a-SiO$_2$/(Ac,Be)O$_x$/a-HfO$_2$ (Ac:Be = 75:25 in the interlayer) was studied in ML-r2SCAN (remark: a learned potential made the glass; this method failed a lab check; the HfO2 is largely crystalline), where its threshold shift equals -0.493 V.
Within ML-r2SCAN, a-SiO$_2$/(Y,Al)O$_x$/a-HfO$_2$ (Y:Al = 75:25 in the interlayer) (remark: a learned potential made the glass; this method failed a lab check; the HfO2 is largely crystalline) is found to have a threshold shift of -0.288 V.
Within ML-r2SCAN, a-SiO$_2$/(Li,Y)O$_x$/a-HfO$_2$ (Li:Y = 50:50 in the interlayer) (remark: a learned potential made the glass; this method failed a lab check; the HfO2 is largely crystalline) is found to have a threshold shift of -0.668 V.
Within ML-r2SCAN, a-SiO$_2$/(V,B)O$_x$/a-HfO$_2$ (V:B = 75:25 in the interlayer) (remark: a learned potential made the glass; this method failed a lab check; the HfO2 is largely crystalline) is found to have a threshold shift of -0.206 V.
Within ML-r2SCAN, a-SiO$_2$/(Ag,Y)O$_x$/a-HfO$_2$ (Ag:Y = 50:50 in the interlayer) (remark: a learned potential made the glass; this method failed a lab check; the HfO2 is largely crystalline) is found to have a threshold shift of -0.855 V.
an amorphous SiO$_2$/HfO$_2$ gate stack with 3.6×10¹⁴ cations/cm² in its AcO_x dipole layer was studied in ML-r2SCAN (remark: a learned potential made the glass; this method failed a lab check; the HfO2 is largely crystalline), where its threshold shift equals -0.599 V.
Within ML-r2SCAN, a-SiO$_2$/(Ge,Nd)O$_x$/a-HfO$_2$ (Ge:Nd = 75:25 in the interlayer) (remark: a learned potential made the glass; this method failed a lab check; the HfO2 is largely crystalline) is found to have a threshold shift of -0.201 V.
Within ML-r2SCAN, amorphous SiO2/HfO2 with an oxide layer of 50% Mg and 50% P (remark: a learned potential made the glass; this method failed a lab check; the HfO2 is largely crystalline) is found to have a threshold shift of -0.319 V.
a-SiO$_2$/(Ta,Cs)O$_x$/a-HfO$_2$ (Ta:Cs = 75:25 in the interlayer) was studied in ML-r2SCAN (remark: a learned potential made the glass; this method failed a lab check; the HfO2 is largely crystalline), where its threshold shift equals -0.804 V.
Within ML-r2SCAN, a-SiO$_2$/(Gd,Li)O$_x$/a-HfO$_2$ (Gd:Li = 75:25 in the interlayer) (remark: a learned potential made the glass; this method failed a lab check; the HfO2 is largely crystalline) is found to have a threshold shift of -0.616 V.
a-SiO$_2$/(Yb,Ca)O$_x$/a-HfO$_2$ (Yb:Ca = 75:25 in the interlayer) was studied in ML-r2SCAN (remark: a learned potential made the glass; this method failed a lab check; the HfO2 is largely crystalline), where its threshold shift equals -0.439 V.
a-SiO$_2$/(Dy,Pa)O$_x$/a-HfO$_2$ (Dy:Pa = 50:50 in the interlayer) was studied in ML-r2SCAN (remark: a learned potential made the glass; this method failed a lab check; the HfO2 is largely crystalline), where its threshold shift equals -0.183 V.
Within ML-r2SCAN, amorphous SiO2/HfO2 with an oxide layer of 75% V and 25% Te (remark: a learned potential made the glass; this method failed a lab check; the HfO2 is largely crystalline) is found to have a threshold shift of -0.474 V.
Within ML-r2SCAN, a-SiO$_2$/(Sr,Y)O$_x$/a-HfO$_2$ (Sr:Y = 50:50 in the interlayer) (remark: a learned potential made the glass; this method failed a lab check; the HfO2 is largely crystalline) is found to have a threshold shift of -0.839 V.
Within ML-r2SCAN, a-SiO$_2$/(Na,W)O$_x$/a-HfO$_2$ (Na:W = 50:50 in the interlayer) (remark: a learned potential made the glass; this method failed a lab check; the HfO2 is largely crystalline) is found to have a threshold shift of -1.008 V.
a-SiO$_2$/(Sr,Zr)O$_x$/a-HfO$_2$ (Sr:Zr = 75:25 in the interlayer) was studied in ML-r2SCAN (remark: a learned potential made the glass; this method failed a lab check; the HfO2 is largely crystalline), where its threshold shift equals -0.946 V.
a-SiO$_2$/(Te,Ba)O$_x$/a-HfO$_2$ (Te:Ba = 75:25 in the interlayer) was studied in ML-r2SCAN (remark: a learned potential made the glass; this method failed a lab check; the HfO2 is largely crystalline), where its threshold shift equals -0.987 V.
a-SiO$_2$/(Ca,Ce)O$_x$/a-HfO$_2$ (Ca:Ce = 75:25 in the interlayer) was studied in ML-r2SCAN (remark: a learned potential made the glass; this method failed a lab check; the HfO2 is largely crystalline), where its threshold shift equals -0.752 V.
a-SiO$_2$/(Po,V)O$_x$/a-HfO$_2$ (Po:V = 50:50 in the interlayer) was studied in ML-r2SCAN (remark: a learned potential made the glass; this method failed a lab check; the HfO2 is largely crystalline), where its threshold shift equals -0.791 V.
Within ML-r2SCAN, a-SiO$_2$/(Pm,Sm)O$_x$/a-HfO$_2$ (Pm:Sm = 75:25 in the interlayer) (remark: a learned potential made the glass; this method failed a lab check; the HfO2 is largely crystalline) is found to have a threshold shift of -0.540 V.
Within ML-r2SCAN, amorphous SiO2/HfO2 with an oxide layer of 75% Eu and 25% Nb (remark: a learned potential made the glass; this method failed a lab check; the HfO2 is largely crystalline) is found to have a threshold shift of -0.315 V.
Within ML-r2SCAN, amorphous SiO2/HfO2 with an oxide layer of 75% Ac and 25% Na (remark: a learned potential made the glass; this method failed a lab check; the HfO2 is largely crystalline) is found to have a threshold shift of -0.920 V.
amorphous SiO2/HfO2 with an oxide layer of 50% Ca and 50% Ge was studied in ML-r2SCAN (remark: a learned potential made the glass; this method failed a lab check; the HfO2 is largely crystalline), where its threshold shift equals -0.467 V.
Within ML-r2SCAN, an amorphous SiO$_2$/HfO$_2$ gate stack with 3.6×10¹⁴ cations/cm² in its 50% Mg–50% V oxide dipole layer (remark: a learned potential made the glass; this method failed a lab check; the HfO2 is largely crystalline) is found to have a threshold shift of -0.202 V.